Estimates for ideal, clean interfaces

ML-r2SCAN+rVV10 run on Zr2Ni(211) on Cu2ZnSiS4(010) (remark: this method failed a lab check: work of separation) finished: work of separation = 2 J/m²
ML-r2SCAN+rVV10 run on TiN(001) on a LiCl(001) substrate (remark: this method failed a lab check: a work of adhesion's change between two substrates) finished: work of separation = 0.4 J/m²
ML-r2SCAN+rVV10 run on Pm-3m Pd3Sn(100) on I-42d ZnSnAs2(110) (remark: this method failed a lab check: work of separation) finished: work of separation = 2.45 J/m²
ML-r2SCAN+rVV10 run on CaMgC2O6(10-11) on Rb2Se(111) finished: work of separation = 0.55 J/m²
ML-r2SCAN+rVV10 run on I4/mmm TiAl3(112) on P6222 NbGe2(10-11) finished: work of separation = 2.56 J/m²
ML-r2SCAN+rVV10 run on Er(0001) on HgI2(001) (remark: this method failed a lab check: work of separation) finished: work of separation = 2.26 J/m²
ML-r2SCAN+rVV10 run on Cu(001) on InTaO4(−111) (wolframite structure) (remark: this method failed a lab check: a work of adhesion's change between two substrates) finished: work of separation = 1.24 J/m²
ML-r2SCAN+rVV10 run on Cu2SnTe3(101) on PdTe(0001) finished: work of separation = 1.48 J/m²